# Properties predicted by machine learning for real and hypothetical materials (not first-principles results)

Be2TeSe in P4/nbm, tetragonal, selenium-site vacancy, in the growth that favours it most
functional: ML-r2SCAN+rVV10 with HSE06 band edges
remark: further charges may be stable
formation energy with Fermi level in mid gap: 3.23 eV

Ba2SrAs4 in Fdd2, P on As's site, in the growth that favours it most
functional: ML-r2SCAN+rVV10 with HSE06 band edges
remark: further charges may be stable
formation energy with Fermi level in mid gap: 0.14 eV

zinc blende ZnTe, interstitial sodium atom
functional: an ML model of the study of a defect (r2SCAN, against HSE06's band edges)
remark: further charges may be stable
defect's formation energy in mid-gap, under the growth that favours it: 1.15 eV

zinc blende MgS, silver-on-magnesium substitution
functional: an ML model of the study of a defect (r2SCAN, against HSE06's band edges)
remark: further charges may be stable
defect's formation energy in mid-gap, under the growth that favours it: 0.60 eV